| Compound | Method | Effective mass of holes [m_0] |
|---|---|---|
| h-ScMnO3 | ML-r2SCAN+U | 5.8 |